Q: What does ML-r2SCAN+U give for the (001) surface of LuSn2O6 (P-1)?
A: The average surface stress (fxx + fyy)/2 (positive in tension) is 0.29 N/m.

Task: estimate the ML-r²SCAN result for the (100) surface of Zn2MnIn (Fm-3m).
Answer: average surface stress (fxx + fyy)/2 (positive in tension) 1.30 N/m

Q: What does ML-r²SCAN give for the (10-10) surface of GaN (P6_3mc)?
A: The average surface stress (fxx + fyy)/2 (positive in tension) is -1.07 N/m.

Task: estimate the ML-r²SCAN result for the (101) surface of Zr3WN6 (Iba2).
Answer: average surface stress (fxx + fyy)/2 (positive in tension) -0.35 N/m

Q: What does ML-r2SCAN+U give for the (11-20) surface of LaMnAl11O19 (P6_3mc)?
A: The average surface stress (fxx + fyy)/2 (positive in tension) is 1.21 N/m.

Q: What does ML-r²SCAN give for the (110) surface of Ca2Si (Pnma)?
A: The average surface stress (fxx + fyy)/2 (positive in tension) is 0.16 N/m.

Q: What does ML-r²SCAN give for the (123) surface of Fe5Ge6 (Immm)?
A: The average surface stress (fxx + fyy)/2 (positive in tension) is 1.37 N/m.

Q: What does ML-r²SCAN give for the (01-12) surface of NiIr2 (P-3m1)?
A: The average surface stress (fxx + fyy)/2 (positive in tension) is 3.58 N/m.

Task: estimate the ML-r²SCAN result for the (101) surface of Y4Pd4Ga (C2/m).
Answer: average surface stress (fxx + fyy)/2 (positive in tension) 1.04 N/m

Q: What does ML-r²SCAN give for the (0001) surface of Hf4CoP (R-3m)?
A: The average surface stress (fxx + fyy)/2 (positive in tension) is 1.50 N/m.

Task: estimate the ML-r²SCAN result for the (010) surface of Al3SiCN3 (Cmc21).
Answer: average surface stress (fxx + fyy)/2 (positive in tension) -0.83 N/m

Task: estimate the ML-r²SCAN result for the (101) surface of InS3 (P-42_1m).
Answer: average surface stress (fxx + fyy)/2 (positive in tension) 0.28 N/m

Q: What does ML-r²SCAN give for the (10-10) surface of Ce3TeSnS7 (P6_3)?
A: The average surface stress (fxx + fyy)/2 (positive in tension) is 0.58 N/m.

Task: estimate the ML-r²SCAN result for the (010) surface of BaMo6Se8 (Cmcm).
Answer: average surface stress (fxx + fyy)/2 (positive in tension) 0.07 N/m

Q: What does ML-r2SCAN+rVV10 give for the (11-20) surface of Y3MnSb5 (P6_3/mcm)?
A: The average surface stress (fxx + fyy)/2 (positive in tension) is 0.93 N/m.

Task: estimate the ML-r²SCAN result for the (0001) surface of SnV2O6 (P-31m).
Answer: average surface stress (fxx + fyy)/2 (positive in tension) -1.78 N/m

Q: What does ML-r²SCAN give for the (10-1) surface of Al6IrRu2O15 (Cm)?
A: The average surface stress (fxx + fyy)/2 (positive in tension) is 1.51 N/m.

Task: estimate the ML-r²SCAN result for the (11-20) surface of InGaS3 (R3m).
Answer: average surface stress (fxx + fyy)/2 (positive in tension) 0.35 N/m

Task: estimate the ML-r²SCAN result for the (010) surface of HfMgSi6B6O24 (Cc).
Answer: average surface stress (fxx + fyy)/2 (positive in tension) 0.42 N/m

Q: What does ML-r²SCAN give for the (001) surface of Mg6RhAg3 (P2_1/m)?
A: The average surface stress (fxx + fyy)/2 (positive in tension) is 0.77 N/m.

Task: estimate the ML-r2SCAN+rVV10 result for the (110) surface of Sr3YP3 (P2_13).
Answer: average surface stress (fxx + fyy)/2 (positive in tension) -0.09 N/m

Q: What does ML-r²SCAN give for the (111) surface of NiB2C2 (Cmce)?
A: The average surface stress (fxx + fyy)/2 (positive in tension) is 1.31 N/m.

Q: What does ML-r²SCAN give for the (110) surface of Ru2CuSc (Fm-3m)?
A: The average surface stress (fxx + fyy)/2 (positive in tension) is 2.55 N/m.

Q: What does ML-r²SCAN give for the (110) surface of Pt3Al7 (Im-3m)?
A: The average surface stress (fxx + fyy)/2 (positive in tension) is 0.14 N/m.